Estimated by a model fitted to DFT

{"compound": "HfN(100) with a TiRu(111) overlayer", "method": "ML-estimated r²SCAN+rVV10", "work of separation [J/m²]": 3.29}